Approximate values from a learned model for real and hypothetical materials (not calculations):

BaTiO3/KSbO3 grown on K0.5Ag0.5NbO3(001) by an ML model of a dielectric-dependent hybrid + spin-orbit coupling (remark: this method failed a lab check) -> electron barrier from the first layer into the second -2.3 eV